Machine-learning estimates, not calculations

compound  space group  system  method  remark  result
4H-silicon carbide  -  chromium–vacancy pair moving on the silicon sublattice, charge state +1  ML-r2SCAN  -  migration barrier 5.36 eV
beta-silicon nitride  P63/m, #176  gallium replacing silicon complexed with calcium replacing silicon  ML-predicted HSE06  shallow levels aren't counted  (0/-1) thermodynamic transition level above the valence band edge 1.04 eV